Provenance: each value below was estimated by a machine-learned model emulating the named method, and none was calculated or measured. Some random noise has been added.

Modelling Ag at an interstitial site immediately neighbouring Ba at a site normally held by Ge in SiGe, ordered as zinc blende (the real alloy is random) with ML-HSE06, one finds that the pair binding energy (neutral charge states, negative if unbound) is about 3.1 eV.
ML-r2SCAN puts the segregation energy per atom (most stable interface position minus a position inside the semiconductor) for an interstitial Mn atom at the boundary between Si(110) and a film of Yb (remark: an idealized interface) at -1.8 eV.
The value we adopt for the ML-HSE06 incremental binding energy (separate cluster and interstitial minus the combined complex, all neutral) of the defect in silicon made by adding an interstitial F atom to a vacant site bordered by two In in substitutional positions is 2.7 eV.
ML-HSE06 puts the defect-pair binding energy for the Hf_Ge substitutional defect and an interstitial C atom in adjacent positions in the SiGe (F-43m) lattice (remark: all defects neutral) at 2.6 eV.
This section concerns a complex of a vacant O site and the Co-on-Be substitution at nearest-neighbour separation in BeO (P63mc) (remark: all defects neutral), whose pairwise binding energy in ML-HSE06 is 1.93 eV.
With ML-r2SCAN+rVV10, the relaxed film-substrate work of separation for the W(110)/IrO2(100) (rutile structure) boundary decorated with H at 0.83 monolayer coverage (remark: this method has passed no lab check, and failed one on pairs that react) is about 3.32 J/m².
Within the ML-r2SCAN approximation, the segregation energy (minimum dopant energy over interface sites minus its energy within the semiconductor) for an interstitial Cl atom located at the Si(001)/amorphous SnO2 boundary (remark: an idealized interface; a learned potential made the glass) takes the value -3.3 eV.
ML-r2SCAN | the amorphous Si0.9Ge0.1O2/Si(001) heterointerface hosting a substitutional N atom (remark: an idealized interface; a learned potential made the glass) | segregation energy (final minus initial energy as the dopant leaves the semiconductor interior for the best interface site) | -2.0 eV
At the ML-r2SCAN level, the separation energy per unit area (after relaxation, impurity kept on the side that minimizes the energy) for Ni(111)/Ti-ended Ti3AlC2(0001) (312 MAX structure) with N impurities at 6.2e14 cm⁻² between film and substrate (remark: not checked against measurements) is about 3.5 J/m2.
We consider the Ag(001)/FeB-type HfSi(111) stack with a sheet density of 8.3e14 Cl atoms per cm² between the layers (remark: this method has passed no lab check, and failed one on pairs that react), for which the ML-r2SCAN+rVV10 work of separation (relaxed separated slabs minus the joined interface, per unit area, with the impurity on its preferred side) is 0.79 J/m².
If you need the segregation energy (final minus initial energy as the dopant leaves the semiconductor interior for the best interface site) for the Co interstitial at the plane of contact between ZrGe2 and Si(001) (remark: an idealized interface), ML-r2SCAN gives -1.9 eV.
In this work, the neutral-state binding energy for Cd at a site normally held by Ge as a nearest neighbour of Ni occupying one Ge site in Ge (Fd-3m) at the ML-HSE06 level is 0.55 eV.
If you need the pair stabilization energy (energy saved by combining two neutral defects into a neutral complex) for a defect pair in 3C-SiC with Te at a site normally held by C next to one B atom in an interstitial position, ML-HSE06 gives -0.39 eV.
If you need the pair binding energy (neutral charge states, negative if unbound) for a complex of Al on the Ge sublattice and one Ta atom in an interstitial position at nearest-neighbour separation in SiGe, ML-HSE06 gives about 1.5 eV.
ML-HSE06 | the nearest-neighbour configuration of the Fe_Al substitutional defect and the V_Al defect in rhombohedral LaAlO3 (remark: all defects neutral) | binding energy | 0.03 eV
ML-r2SCAN predicts the bulk-to-interface segregation energy for an interface between amorphous Ti0.6Zn0.4O1.6 and SiGe(001) containing Zn on a host lattice site (remark: an idealized interface; a learned potential made the glass) to be 0.0 eV.
The best-site segregation energy obtained with ML-r2SCAN for an interstitial Pd atom at the interface of YH2 on Si(001) (remark: an idealized interface) is -1.4 eV.
